Estimated by a model fitted to DFT

surrogate r²SCAN+rVV10 run on cubic Ir(111)/tetragonal FePt(001) stack finished: interface separation energy = 5.51 J m-2
surrogate r²SCAN+rVV10 run on I41md NbP(001) on P42/mnm TiO2(100) (remark: this method failed a lab check: work of separation) finished: interface separation energy = 2.22 J m-2
surrogate r²SCAN+rVV10 run on Ir(111) on RhSi(001) (FeSi structure) (remark: this method has passed no lab check, and failed one on pairs that react) finished: work of interfacial separation per unit area = 3.67 J m-2
surrogate r²SCAN+rVV10 run on cubic LaPt2(110)/hexagonal V2AlC(0001) stack finished: interface separation energy = 3.8 J m-2
surrogate r²SCAN+rVV10 run on cubic LaRh2(111)/cubic ThN(111) stack finished: interface separation energy = 2.56 J m-2
surrogate r²SCAN+rVV10 run on rhombohedral Sb2Te3(0001)/orthorhombic BaCu2Se2(100) stack finished: interface separation energy = 0.57 J m-2
surrogate r²SCAN+rVV10 run on hexagonal La10Si8O3(10-10)/cubic Xe(110) stack (remark: this method failed a lab check: work of separation) finished: interface separation energy = 0.21 J m-2
surrogate r²SCAN+rVV10 run on Ca(111) deposited on Al-terminated Ti2AlN(0001) (remark: this method has passed no lab check, and failed one on pairs that react) finished: work of interfacial separation per unit area = 1.73 J m-2